Calculated results with some random noise added

Q: What does approximate HSE06 give for the nearest-neighbour configuration of Y at a site normally held by Hf and one Sr atom in place of a host Hf atom in o-HfO2 (Pca21) (remark: the host may rearrange around Sr_Hf–Y_Hf(+1); the host may rearrange around Sr_Hf(+1))?
A: The charge-conserving binding energy for Sr_Hf(+1) + Y_Hf(0) → Sr_Hf–Y_Hf(+1) is 0.45 eV.

Task: estimate the approximate HSE06 result for Zn substituting for Ga next to C on the N sublattice in wurtzite GaN.
Answer: binding energy for all-neutral constituents 0.56 eV

Q: What does approximate HSE06 give for the V_O defect with one H atom in an interstitial position as its nearest neighbour in HfSiO4 (I41/amd)?
A: The binding energy of the complex formed via v_O(-1) + H_i(-1) → v_O–H_i(-2) is 0.82 eV.

Task: estimate the approximate HSE06 result for the nearest-neighbour pair of interstitial O and the Si-on-La substitution in A-type La2O3.
Answer: +2/+1 thermodynamic level below the CBM 4.09 eV

Q: What does approximate HSE06 give for the nearest-neighbour configuration of substitutional As on the Si site and Sc on the Si sublattice in 4H-SiC (P63mc)?
A: The thermodynamic charge transition level (+1/0) from the valence band is 0.29 eV.

Q: What does approximate HSE06 give for the N_C-P_C complex in diamond?
A: The +2/+1 level relative to the VBM is 2.05 eV.

Task: estimate the approximate HSE06 result for substitutional Li on the Al site adjacent to the Li_Al substitutional defect in wurtzite AlN (remark: Li_Al–Li_Al(-4) may not be converged; Li_Al–Li_Al can rearrange into a lower defect).
Answer: binding energy (positive if they attract) (Fermi level at the conduction band's bottom) -2.41 eV

Q: What does approximate HSE06 give for the +1 state of the interstitial Ga atom in Al2O3 (R-3c) (corundum)?
A: The diffusion barrier (in all three dimensions) is 1.71 eV.

Q: What does approximate HSE06 give for substitutional chlorine on the tellurium sublattice next to a hydrogen interstitial in cubic ZnTe?
A: The thermodynamic charge transition level (+2/0) from the valence band is 0 eV.

Task: estimate the approximate HSE06 result for the C_Si-N_i complex in silicon.
Answer: 0/-1 ionization level above the VBM 0.77 eV

Task: estimate the approximate HSE06 result for the Al-on-Zn substitution and substitutional Al on the Ga site on neighbouring sites in InGaZnO4 (P2/m) (an ordered alloy).
Answer: binding energy in the neutral charge state -0.41 eV

Task: estimate the approximate HSE06 result for the Ca_Ga-V_O complex in β-Ga2O3.
Answer: energy gain upon Ca_Ga(-1) + v_O(+2) → Ca_Ga–v_O(+1) 1.26 eV

Q: What does approximate HSE06 give for Al on Zr's site next to Ga on Hf's site in Hf0.5Zr0.5O2 in hafnia's polar orthorhombic form, with Hf and Zr in alternate (001) planes?
A: The energy released by the reaction Al_Zr(-1) + Ga_Hf(-1) → Al_Zr–Ga_Hf(-2) is 0.54 eV.

Q: What does approximate HSE06 give for the C_O-Sn_In complex in bixbyite In2O3?
A: The binding energy for E_F pinned at the conduction band's bottom is 0.05 eV.

Task: estimate the approximate r2SCAN result for K in interstitial configuration in the +1 charge state in ZrSiO4 (I41/amd) (zircon-type).
Answer: migration barrier (along [0 0 1]) 0.07 eV

Q: What does approximate HSE06 give for a complex of P replacing a Si atom and P in place of one Si atom in α-quartz SiO2 (remark: the host may rearrange around P_Si–P_Si(0))?
A: The ε(+2/0) − E_V is 4.51 eV.

Task: estimate the approximate HSE06 result for a vacancy left by a missing Ge atom directly beside the V_Ge defect in diamond-cubic Ge (Fd-3m).
Answer: complex binding energy, v_Ge(-1) + v_Ge(-1) → v_Ge–v_Ge(-2) 1.19 eV

Q: What does approximate HSE06 give for the Ge_Y-V_Y pair in bixbyite Y2O3 (remark: the host may rearrange around Ge_Y–v_Y(0))?
A: The charge-neutral pair binding energy is 3.76 eV.

Task: estimate the approximate HSE06 result for mobile interstitial Hf [+4] in ZnO (wurtzite).
Answer: energy barrier for diffusion (excluding formation) (within the (0 0 1) plane) 1.96 eV

Q: What does approximate HSE06 give for W in interstitial configuration in the +3 charge state in GeO2 (P42/mnm) (rutile, unpaired electrons: 1)?
A: The energy barrier for diffusion (excluding formation) (along [0 0 1]) is 1.81 eV.

Task: estimate the approximate HSE06 result for Na(i), q = +1 in Si3N4 (P63/m) (β-phase).
Answer: activation energy for migration (along [0 0 1]) 0.07 eV